ML estimates for materials that may not exist (not simulated directly):

When HfPd2Pt2Rh intermetallic in No. 8 is calculated with ML-r2SCAN, the longitudinal acoustic velocity is 4.67 km/s. When Im-3m iron (110) on Pnma calcium hydride (011) is calculated with ML-r²SCAN+rVV10, the interfacial dipole energy is 2.51 eV. When ThMg3SnTe4Se2 in No. 13 (calculated at 300 K) is calculated with ML-r²SCAN+rVV10, the median group speed of heat-conducting phonon modes is 1.62 km/s. When PbTbCuSe3 (lead terbium copper selenide) in No. 62 is calculated with ML-r²SCAN shifted to the HSE06 gap, the zero-frequency electronic refractive index is 3.06. When Ag6PaNbTe8 in P-4m2 is calculated with ML-r²SCAN+rVV10, the electron effective mass along the c axis is 5.0 m_e. When La2IrPt intermetallic in No. 164 is calculated with ML-r2SCAN, the position of the reflectivity dip is 560 nm. We ran ML-r2SCAN on Sr2Au4Se3La in No. 115 and found that its plasmonic quality factor −ε_1/ε_2 at 633 nm is 0.00. When Ba2ZnSn2 intermetallic in No. 12 is calculated with ML-r2SCAN, the stiffness coefficient c33 is 65 GPa.